Ag2H30PtC12N22 (P-1) | ML-r²SCAN and r²SCAN+rVV10 | static dielectric constant 4.55
BaBrF5 (P-1) | ML-PBE0 | static dielectric constant 8.1
GaPSSe3 (P1) | ML-r²SCAN and r²SCAN+rVV10 | static dielectric constant 9.0
AsS2SbSe (P21/c) | ML-r²SCAN and r²SCAN+rVV10 | static dielectric constant 15.6
O5Ra3Si (I4/mcm) | ML-HSE06 | static dielectric constant 23.9
AlCrO6Y2 (P21/c) | ML-r²SCAN+U and HSE06 | static dielectric constant 15.7
Ca3FeO6Rh (R-3c) | ML-r²SCANh | static dielectric constant 15.7
Nb2O5 (Pmmn) | ML-r²SCAN | static dielectric constant 27.5